Formula; Space group; System; Method; Remark; (0/-) defect level above the top of the valence band [eV]
SrSb2Te4; Cmcm; substitutional As on the Te site; ML-r2SCAN with HSE06 band edges; further charges may be stable; 0.00
AlSiSe3; P-31m; substitutional F on the Se site; ML-DFT-HSE06; further charges may be stable; 1.54